Estimates, from a fitted model

For each compound: ML-estimated energy gap [eV]; ML-estimated low-frequency dielectric constant; ML-estimated formation enthalpy [eV atom⁻¹]; ML-estimated shear modulus μ [gigapascals]; ML-estimated thermal conductivity [W/(m K)]
EuAg2SiS4 is 2.27 11 -1.0 19.2 0.67
LiSnAl2Ga2As5 is 1.43 13 -0.45 34.4 3.20
Ba0.97Ca0.03AgSb is 0.76 20 -0.8 28.6 1.86
Li0.3Ag0.7GaSe2 is 2.02 9 -0.66 18.3 0.76
Mn0.05C3.95H8O3N2 (space group P21/c) is 3.54 3.8 -0.49 9.1 3.32
Cu2.2Co0.8NO0.396 is 1.20 15 -0.06 43.0 3.30
Rb2Tb4BeAg2Se9 is 1.80 13 -1.6 22.8 0.73
K3FeO8 is 1.96 7.3 -1.1 14.1 1.69
Li2BiBr5 is 2.53 16 -1.2 8.7 0.419
Zn6S4.75Se0.25Cl2 is 2.84 9 -1.1 22.5 1.96
ZrPCl is 1.40 17 -1.7 23.0 5.3
CuGa5Te8 is 1.06 12 -0.43 20.8 2.67
tetragonal BeSiP2 (space group No. 122) is 2.05 10 -0.50 72 61
BH5F6Br2 is 7.15 3.9 -1.7 4.55 0.90
In1.05Ga0.95HgSe4 is 1.71 13 -0.58 18.6 1.04
BaC4S8 is 3.49 6.7 -0.27 7.0 1.32
La2MnGe2S6O is 2.53 14 -1.6 26.7 1.33
neodymium(III) iodate is 4.09 12 -1.1 22.0 1.14
Cs2K0.1Na0.9GdCl6 is 5.96 7.1 -2.5 11.0 0.81
Cs3Sb0.21Bi1.79Br9 is 2.55 12 -1.4 7.1 0.232
NaLuW1.6S0.4O6 is 3.19 12 -2.6 38.3 1.95
Cd0.99Ga0.01O is 2.53 18 -1.3 47.9 7.1
BiAsTeSe2 is 0.34 140 -0.20 19.5 0.67
Sr0.1LiEu0.9PSe4 is 2.02 11 -1.1 13.6 1.07